Surrogate-model predictions

{"formula": "zircon-type ZrSiO4", "case": "Na at a site normally held by Zr adjacent to Li substituting for Zr", "xc": "ML-estimated HSE06", "remark": "shallow levels aren't counted", "ε(+1/0) above the valence band maximum [eV]": 0.4}
{"formula": "wurtzite BeO", "case": "0 state of substitutional S on the O sublattice diffusing with a O vacancy", "xc": "surrogate r2SCAN", "migration enthalpy [eV]": 5.08}
{"formula": "Si2N2O", "sg": "Cmc21", "case": "K_Si-F_i complex", "xc": "ML-predicted HSE06", "reaction energy gain for K_Si(-3) + F_i(-1) → K_Si–F_i(-4) [eV]": -0.53}
{"formula": "rock-salt MgO", "case": "O monovacancy in the first coordination shell of substitutional F on the O site", "xc": "ML-HSE06", "reaction energy gain for F_O(+1) + v_O(+1) → F_O–v_O(+2) [eV]": -0.42}
{"formula": "α-Al2O3", "case": "nearest-neighbour pair of a single Sc atom replacing Al and Ba occupying one Al site", "xc": "surrogate HSE06", "association energy for Ba_Al(+2) + Sc_Al(0) → Ba_Al–Sc_Al(+2) [eV]": 0.42}
{"formula": "crystalline InGaZnO4, with Ga and Zn ordered in rows", "case": "Sc substituting for In directly beside As substituting for O", "xc": "ML-HSE06", "remark": "shallow levels aren't counted", "CBM-referenced depth of ε(+3/+2) [eV]": 1.68}
{"formula": "4H-SiC", "case": "Cu_i defect and a single H interstitial side by side", "xc": "ML-HSE06", "complex binding energy with E_F at the valence band's top [eV]": -0.07}
{"formula": "germanium", "case": "extra, interstitial lithium atom beside a phosphorus atom occupying a germanium site", "xc": "surrogate HSE06", "binding energy at E_F = mid-gap [eV]": -0.38}
{"formula": "zinc-blende ZnS", "sg": "F-43m", "case": "Mg_Zn-C_i complex", "xc": "ML-estimated HSE06", "binding energy (attraction positive) for Mg_Zn(0) + C_i(-2) → Mg_Zn–C_i(-2) [eV]": 0.41}
{"formula": "alpha-quartz SiO2", "sg": "P3221", "case": "Sc on Si's site next to interstitial vanadium (V, which isn't a vacancy)", "xc": "ML-predicted HSE06", "binding energy (positive if they attract) (between neutral defects) [eV]": 5.7}
{"formula": "wurtzite AlN", "sg": "P63mc", "case": "Mn occupying one Al site in the first coordination shell of the Mg-on-Al substitution", "xc": "estimated HSE06", "remark": "shallow levels aren't counted", "ε(-1/-2) above the valence band maximum [eV]": 3.02}
{"formula": "quartz-type GeO2", "case": "lanthanum on the germanium site paired with silicon in place of one germanium atom", "xc": "ML-predicted HSE06", "remark": "shallow levels aren't counted", "position of the +2/+1 level above the VBM [eV]": 0.61}